Approximate values from a learned model for known or invented materials:

When a (100)-oriented surface of cubic magnesium difluoride (MgF2) (space group Pa-3) (from the bulk band edges) is calculated with ML-DFT (r2SCAN), the IP is 10.04 eV.

We ran ML-hybrid DFT (HSE06) on a (011)-oriented surface of orthorhombic monopotassium cyanamide (CHKN2) (space group P212121) (from the bulk band edges) and found that its IP is 5.53 eV.

We ran ML-DFT (r2SCAN) on the (001) surface of MoO3 (space group P212121) (from the bulk band edges) and found that its IP is 8.43 eV.

When a (101)-oriented surface of tetragonal yttrium selenide fluoride (YSeF) (space group P4/nmm) (from the bulk band edges) is calculated with ML-hybrid DFT (HSE06), the IP is 6.29 eV.

We ran ML-hybrid DFT (HSE06) on a (11-20)-oriented surface of rhombohedral tungstia (WO3) (space group R-3c) (from the bulk band edges) and found that its IP is 9.52 eV.

We ran ML-hybrid DFT (HSE06) on a (010)-oriented surface of monoclinic lutetium orthotantalate (LuTaO4) (space group P2/c) (from the bulk band edges) and found that its IP is 8.87 eV.

We ran ML-hybrid DFT (HSE06) on the (312) orthorhombic In5As3P2 surface (space group Imm2) (from the bulk band edges) and found that its IP is 5.26 eV.

We ran ML-hybrid DFT (HSE06) on the (110) monoclinic Ti2ON2 surface (space group C2/m) (from the bulk band edges) and found that its IP is 6.47 eV.